At the ML-HSE06 + spin-orbit coupling level, GaAs0.875P0.125/In0.125Al0.875P on GaAs(001) (remark: this method failed a lab check) shows a hole barrier from the first layer into the second of 0.83 eV. At the ML-r2SCAN level, the platinum thallium arsenide Pt3TlAs in P4mm shows a mean linear thermal expansion at 300 K of 11.9 ppm/K. According to ML-r2SCAN+rVV10, the yttrium telluride Y2Te3 in R-3m has a mean linear thermal expansion at 300 K of 12.6 ppm/K. At the ML-r2SCAN+rVV10 level, C12H6O4S4 in P21/c shows a hole mass of 3.5 m_e. According to ML-HSE06, (Y2O3)0.242(MgO)0.385(SiO2)0.373 glass (remark: a learned potential made the glass) has an estimated gap with tail states of 5.35 eV. At the ML-r2SCAN level, the barium strontium lithium nitride Ba2SrLi12N6 in Pccn shows a hole mass of 2.37 m_e. At the ML-r2SCAN level, Lu8Hf6Bi9 in R3m shows a plasma frequency of 2.04 eV. According to ML-r2SCAN on a learned potential's paths, Sc vacancy migration in Sc4Ge3N8 in P42/n (ion charge: 3, path: the easiest) has a migration barrier of 2.04 eV. At the ML-r2SCAN+rVV10 level, Cs8Cu4IBr3Cl24 in Pmn21 shows a hole mass of 5.7 m_e. At the ML-r2SCAN+rVV10 with HSE06 band edges level, a CaAgAs(0001) (P-62m)/InS(100) (Pnnm) junction shows a valence offset (film less substrate) of 2.28 eV. According to ML-r2SCAN+rVV10, the cesium thallium beryllium chloride CsTlBe2Cl8 in R-3 has a hole mass of 7.5 m_e. At the ML-r2SCAN with hybrid band edges level, amorphous Ta0.9N0.1O2.5 on Si (remark: a learned potential made the glass; this method failed a lab check) shows an electron barrier of 0.54 eV. At the ML-r2SCAN with HSE06's shift level, amorphous Hf58Ti25Ta17 oxide (remark: a learned potential made the glass; this method failed a lab check) shows an estimated Tauc gap of 4.35 eV. At the ML-r2SCAN level, La3In/AlN(000-1) shows an interface energy of 1.09 J/m². At the ML-r2SCAN+rVV10 level, CoAl(110) on LaPO4(010) (monazite structure) (remark: this method failed a lab check) shows a work of separation of 0.60 J/m². According to an ML model of a dielectric-dependent hybrid + spin-orbit coupling, the β-Al0.5Ga1.5O3/β-Al0.5In0.5GaO3 heterojunction (substrate: β-Al0.5Ga1.5O3(001)) (remark: this method failed a lab check) has an electron barrier from the first layer into the second of -0.48 eV. At the ML-r2SCAN level, the (111) surface of Li3BaN4O12 in Im-3 shows a surface energy of 0.26 J/m2. According to ML-HSE06 on a learned potential's paths, Te diffusing interstitially in ordered CsTe0.5Se1.5 in P-3 (ion charge: 1, path: the easiest) has a migration barrier of 0.45 eV. According to ML-r2SCAN, Pb3Pt on amorphous Al2O3 (remark: a learned potential made the glass; this method failed a lab check) has an effective work function of 4.06 eV. At the ML-r2SCAN with HSE06's shift level, amorphous Si67B21Zr12 oxynitride with 49% N (remark: a learned potential made the glass; this method failed a lab check) shows an estimated Tauc gap of 3.88 eV. At the ML-r2SCAN level, a (103)-oriented Li2OSe surface in Pmmn shows a surface energy of 0.35 J/m2. At the ML-HSE06 level, a (001)-oriented Ti8H16CoO12 surface in P-1 (from the bulk band edges) shows an ionization potential of 4.03 eV. At the ML-r2SCAN+rVV10 level, bilayer AuBr (remark: this method failed a lab check) shows a work of separation of 0.255 J/m². According to ML-r2SCAN, Ta2Nb3VPt6 intermetallic in Cmmm has a bulk modulus of 251 GPa. At the ML-r2SCAN level, ScTa12VGa in R-3m shows a shear modulus of 62 GPa. At the ML-r2SCAN and r2SCAN+rVV10 level, MgAl2As2Se in Pmn21 shows an electronic permittivity of 6.64. At the ML-HSE06, on the structure from r2SCAN+U level, Ba4Lu2Ti3CrGa2O19 in P-1 shows an electronic permittivity of 4.20. According to ML-HSE06 + spin-orbit coupling, the MgS/Al0.0625Ga0.9375As0.5625P0.4375 heterojunction (substrate: ZnSe(001)) (remark: this method failed a lab check) has a hole barrier from the first layer into the second of -2.31 eV. At the ML-r2SCAN level, the (001) face of Ca5Ag4Al intermetallic in P4/mmm shows a work function of 3.46 eV. According to ML-r2SCAN+rVV10 with HSE06 band edges, R-3m Bi2Te2S(0001) on I4/mmm Ca4Sb2O(001), fit 2 has a valence offset (film less substrate) of -0.97 eV. At the ML-r2SCAN+rVV10 with HSE06 band edges level, a SrMg2As2(0001) (P-3m1)/GeO2(100) (P42/mnm) junction shows a valence offset (film less substrate) of 3.75 eV. At the ML-HSE06 on a learned potential's paths level, Sr vacancy migration in strontium hafnium sulfide Sr6HfS8 in P1 (ion charge: 2, path: the easiest) shows a migration barrier of 1.12 eV.